Estimated by a model fitted to DFT

cubic MgAl$_2$O$_4$(111) with an orthorhombic K$_2$SO$_4$(100) overlayer was studied in ML-estimated r²SCAN+rVV10, where its work of separation equals 1.8 J/m².

a TiAl(101) coating on FeSi-type CoSi(001) was studied in ML-estimated r²SCAN+rVV10 (remark: this method has passed no lab check, and failed one on pairs that react), where its work of separation equals 3.7 J/m².

Within ML-estimated r²SCAN+rVV10, Pnma IrSi(011) on P-3m1 Nd2O2Se(0001) (remark: this method failed a lab check: work of separation) is found to have a work of separation of 1.6 J/m².

C15 PrPt$_2$(111) with a rhombohedral Sb(0001) overlayer was studied in ML-estimated r²SCAN+rVV10, where its work of separation equals 1.8 J/m².

Within ML-estimated r²SCAN+rVV10, orthorhombic Al$_2$TiO$_5$(010) with an A15 W(110) overlayer (remark: this method failed a lab check: work of separation) is found to have a work of separation of 1.9 J/m².

NaCl-type NaI(100) with a CrB-type TaB(111) overlayer was studied in ML-estimated r²SCAN+rVV10 (remark: this method failed a lab check: work of separation), where its work of separation equals 0.7 J/m².

orthorhombic CdP$_2$(010) with an inverse perovskite K$_3$AuO(100) overlayer was studied in ML-estimated r²SCAN+rVV10, where its work of separation equals 1.5 J/m².

cubic LaSb(100) with a cubic NiAl(110) overlayer was studied in ML-estimated r²SCAN+rVV10, where its work of separation equals 1.5 J/m².